Learned estimates of DFT results (not first-principles results)

Task: estimate the ML-r2SCAN result for Y3Tl/HfO2 (remark: a learned potential made the glass; this method failed a lab check).
Answer: effective gate work function φ_m,eff 3.28 eV

Q: What does ML-r2SCAN give for AlN (000-1) with a Rh overlayer?
A: The interface energy E_int is 2.28 J/m^2.

Q: What does ML-r2SCAN give for the (1 0 1) facet of FeSe2 in Pnnm?
A: The valence band maximum below the vacuum level is 4.89 eV.

Task: estimate the ML-r2SCAN+rVV10 result for the NbP (001)/Rh2S3 (100) interface (remark: this method failed a lab check).
Answer: work of separation W_sep 3.36 J/m^2

Task: estimate the ML-r2SCAN result for the (0 0 1) facet of CaGe2Hf12N4O4 in P4mm.
Answer: vacuum work function 1.93 eV

Q: What does an ML model of a dielectric-dependent hybrid with spin–orbit coupling give for an AgTaO3/BaZr0.75Sn0.25O3 heterostructure, strained to PrScO3 (001) (remark: this method failed a lab check)?
A: The CBO (BaZr0.75Sn0.25O3 relative to AgTaO3) is 1.63 eV.

Task: estimate the ML-r2SCAN result for ordered Hf0.25Ti0.75N in P6_3/mmc.
Answer: formation enthalpy -1.91 eV per atom

Q: What does ML-r2SCAN+rVV10 give for amorphous In52Ge22Sn20Si6 oxide (remark: a learned potential made the glass)?
A: The formation energy is -1.84 eV per atom.

Task: estimate the ML-r2SCAN+rVV10 with HSE06 band edges result for Rh (001) on LaGaO3 (100).
Answer: φ_Bn 2.38 eV

Q: What does ML-r2SCAN+U, with HSE06's ε∞ give for CoO11P4 in P2_1/c?
A: The static relative permittivity is 4.81.

Task: estimate the ML-r2SCAN+rVV10 result for the Ge–Se antisite pair in Ge2Se3 in C2 (charge: 0).
Answer: site-exchange energy for two neighboring atoms 2.22 eV

Task: estimate the ML-r2SCAN result for amorphous Si45Mo39Hf16 oxide (remark: a learned potential made the glass).
Answer: static dielectric constant 7.6